Estimates, from a fitted model

# ML-estimated high-frequency dielectric constant; ML-estimated atomic volume [Å³]; ML-estimated Debye temperature [K]
Al2In3Ga4Sb6As3: 12.5, 28, 261
CoFe(SeO3)2: 4.13, 13.1, 330
Pb₃.₈₄Sn₀.₁₆Zr₂Ta₂O₁₃: 5.6, 14.2, 323
Ba₃Mg₀.₈₅Mn₀.₁₅P₂N₉: 4.58, 14.7, 372
RbCoF₀.₆H₂.₄: 3.05, 14.5, 264
Ca2Mg2Co12O22 (R-3m): 5.9, 9.9, 520
B₀.₇₅Ga₀.₂₅N: 4.43, 7.8, 1082
Zn₀.₂₅Cu₀.₇₅O: 6.0, 10.7, 352